Estimated by a model fitted to DFT

We ran estimated HSE06 on diffusing Te interstitials in charge state 0 in HfO2 (monoclinic) and found that its kinetic barrier to long-range diffusion is 1.85 eV.
We ran ML-HSE06 on the nearest-neighbour pair of one N atom in place of a host C atom and the Be_Si substitutional defect in 3C-SiC [F-43m] and found that its binding energy (positive if they attract) (Fermi level at mid-gap) is 1.68 eV.
We ran ML-predicted HSE06 on the Be_Al substitutional defect and one Zn atom in place of a host Al atom side by side in α-Al2O3 (remark: shallow levels aren't counted) and found that its thermodynamic +2/+1 level above the valence band is 0.19 eV.
When a complex of In replacing a Ga atom and P replacing a Ga atom in wurtzite GaN [P63mc] is calculated with ML-HSE06 (remark: shallow levels aren't counted), the +2/0 level below the conduction band minimum is 0.26 eV.